O vacancy (V_{O}) diffusion in YSbO₄ (P-1, triclinic) (ion charge: -2, path: the easiest) was studied in ML-r2SCAN on a learned potential's paths, where its diffusion energy barrier equals 0.78 eV.
Within ML-HSE06 on a learned potential's paths, Li vacancy (V_{Li}) diffusion in LiHfON (I4₁md, tetragonal) (ion charge: 2, path: the easiest) is found to have a diffusion energy barrier of 0.92 eV.
Mg diffusing interstitially in Mg₇Ta₂N₈ (Pbcm, orthorhombic) (ion charge: 2, path: the easiest) was studied in ML-r2SCAN on a learned potential's paths, where its diffusion energy barrier equals 0.86 eV.
Ca migration by the vacancy mechanism in SrCaZn2As3 (C2/m) (path: the easiest) was studied in ML-r2SCAN+rVV10 on a learned potential's paths, where its diffusion energy barrier equals 1.45 eV.
Ca vacancy (V_{Ca}) diffusion in anti-K2NiF4-type Ca₄Bi₂O (ion charge: 2, path: the easiest) was studied in ML-r2SCAN+rVV10 on a learned potential's paths, where its diffusion energy barrier equals 0.95 eV.
La vacancy (V_{La}) diffusion in LaPtIn₂ (Cmcm, orthorhombic) (path: the easiest) was studied in ML-r2SCAN on a learned potential's paths, where its diffusion energy barrier equals 1.87 eV.
Within ML-HSE06 on a learned potential's paths, Pu migration by the interstitial mechanism in Cs2Pu3S6 (C2/m) (charge: 2, path: the easiest) is found to have a diffusion energy barrier of 1.28 eV.
Within ML-HSE06 on a learned potential's paths, S diffusing interstitially in CdZnS₂ (P-4m2, tetragonal) (path: the easiest) is found to have a diffusion energy barrier of 0.55 eV.
Within ML-r2SCAN+rVV10 on a learned potential's paths, Rb migration by the vacancy mechanism in Fr2RbI3 (P-3m1) (charge: 1, path: the easiest) is found to have a diffusion energy barrier of 0.67 eV.
Ni vacancy (V_{Ni}) diffusion in HTT La₂NiO₄ (ion charge: 2, path: the easiest) was studied in ML-HSE06 on a learned potential's paths, where its diffusion energy barrier equals 3.69 eV.
Cu migration by the vacancy mechanism in SrCuBiOSe2 (P21/m) (charge: 1, path: the easiest) was studied in ML-HSE06 on a learned potential's paths, where its diffusion energy barrier equals 0.36 eV.
Within ML-r2SCAN on a learned potential's paths, O vacancy (V_{O}) diffusion in In₂Cr₃O₁₂ (Pbcn, orthorhombic) (ion charge: 1, path: the easiest) is found to have a diffusion energy barrier of 0.85 eV.
O vacancy (V_{O}) diffusion in In₂TiMoO₈ (P2, monoclinic) (ion charge: -2, path: the easiest) was studied in ML-HSE06 on a learned potential's paths, where its diffusion energy barrier equals 1.07 eV.
Within ML-r2SCAN on a learned potential's paths, C migration by the vacancy mechanism in Y3AlC4 (Pm-3m) (path: the easiest) is found to have a diffusion energy barrier of 1.84 eV.
Ga vacancy (V_{Ga}) diffusion in MoGa₅ (P6₃22, hexagonal) (path: the easiest) was studied in ML-r2SCAN on a learned potential's paths, where its diffusion energy barrier equals 0.41 eV.
Ga vacancy (V_{Ga}) diffusion in Cu₂ZnGaS₄ (I-42m, tetragonal) (path: the easiest) was studied in ML-r2SCAN on a learned potential's paths, where its diffusion energy barrier equals 1.40 eV.